ML-r²SCAN+U predicts that SrVMnBiO5 (C2) (T/K = 300) has a lattice thermal conductivity in 100 nm grains of 1.59 W/(m K). ML-DFT (r2SCAN) gives Zr2Pt2GaBi (I-42d) (T/K = 300) a lattice thermal conductivity in 100 nm grains of 4.5 W/(m K). ML-DFT (r2SCAN) gives Ca2CrSbO6 (I4/m) (at 300 K) a lattice thermal conductivity in 100 nm grains of 4.6 W/(m K). ML-r²SCAN+rVV10 predicts that Ge5Br8Cl2 (P4/n) (T/K = 300) has a lattice thermal conductivity in 100 nm grains of 0.48 W/(m K). ML-r²SCAN+U predicts that NiLaInO4 (Imma) (T/K = 300) has a lattice thermal conductivity in 100 nm grains of 3.63 W/(m K). ML-r²SCAN+rVV10 gives TiAsPSe6 (R3) (T/K = 300) a lattice thermal conductivity in 100 nm grains of 1.13 W/(m K). ML-DFT (r2SCAN) predicts that LiTlS2 (Pna21) (at 300 K) has a lattice thermal conductivity in 100 nm grains of 1.48 W/(m K). ML-r²SCAN+U predicts that In6Fe2BiAs3O18 (P-1) (T/K = 300) has a lattice thermal conductivity in 100 nm grains of 1.70 W/(m K). ML-DFT (r2SCAN) gives SrGeSO6 (P312) (at 300 K) a lattice thermal conductivity in 100 nm grains of 7.0 W/(m K). ML-DFT (r2SCAN) gives SrSnGe3O9 (P-6c2) (T/K = 300) a lattice thermal conductivity in 100 nm grains of 2.12 W/(m K). ML-r²SCAN+U predicts that Mn2AlNbO6 (R3) (T/K = 300) has a lattice thermal conductivity in 100 nm grains of 3.59 W/(m K). ML-r²SCAN+rVV10 gives Ca3AsCl3 (Pm-3m) (T/K = 300) a lattice thermal conductivity in 100 nm grains of 3.33 W/(m K). ML-DFT (r2SCAN) predicts that Li4AlB3Se8 (P63/mmc) (T/K = 300) has a lattice thermal conductivity in 100 nm grains of 1.09 W/(m K). ML-DFT (r2SCAN) gives YF3 (R-3c) (T/K = 300) a lattice thermal conductivity in 100 nm grains of 1.91 W/(m K). ML-r²SCAN+U predicts that AlCrF6 (R-3) (T/K = 300) has a lattice thermal conductivity in 100 nm grains of 11.3 W/(m K). ML-r²SCAN+U predicts that ScB2WO6 (C2/c) (T/K = 300) has a lattice thermal conductivity in 100 nm grains of 8.2 W/(m K). ML-DFT (r2SCAN) gives Ba2CdB6O12 (R-3) (at 300 K) a lattice thermal conductivity in 100 nm grains of 1.62 W/(m K). ML-r²SCAN+U predicts that Bi8MnO6 (P63cm) (T/K = 300) has a lattice thermal conductivity in 100 nm grains of 0.98 W/(m K). ML-DFT (r2SCAN) predicts that RaSr3Zn8B8O24 (P212121) (T/K = 300) has a lattice thermal conductivity in 100 nm grains of 1.01 W/(m K). ML-DFT (r2SCAN) gives CaTe (P63mc) (T/K = 300) a lattice thermal conductivity in 100 nm grains of 2.37 W/(m K). ML-DFT (r2SCAN) predicts that CdMg3O4 (Pmn21) (T/K = 300) has a lattice thermal conductivity in 100 nm grains of 9.5 W/(m K). ML-DFT (r2SCAN) gives MnBiCuO6 (P-31c) (T/K = 300) a lattice thermal conductivity in 100 nm grains of 4.6 W/(m K). ML-DFT (r2SCAN) predicts that Sr2Li2Nb2CuTe2S8 (P-1) (T/K = 300) has a lattice thermal conductivity in 100 nm grains of 0.94 W/(m K). ML-DFT (r2SCAN) predicts that Lu4ZnCr2NiO12 (P4/mmm) (T/K = 300) has a lattice thermal conductivity in 100 nm grains of 2.57 W/(m K).